# ML estimates for real and hypothetical materials (not first-principles results)

ML-r²SCAN+rVV10 with HSE06 band edges run on CdHgSeS (space group R3m), point defect Pm_Hg, Δμ at the growth limit of lowest defect ΔH_f (remark: further charges may be stable) finished: defect formation energy at mid-gap = 1.05 eV
ML-r²SCAN with HSE06 band edges run on Al3AgAs2Se2 (space group P-4m2), point defect Si_Al, Δμ at the growth limit of lowest defect ΔH_f (remark: further charges may be stable) finished: defect formation energy at mid-gap = 0.72 eV
ML-r²SCAN with HSE06 band edges run on C6H10S2 (space group P21/c), interstitial C, in the growth that favours it most (remark: further charges may be stable) finished: defect formation energy at mid-gap = 3.10 eV
ML-r²SCAN with HSE06 band edges run on Nb2ZrZnO8 (space group P2), point defect Al_Zn, Δμ at the growth limit of lowest defect ΔH_f (remark: further charges may be stable) finished: defect formation energy at mid-gap = -0.98 eV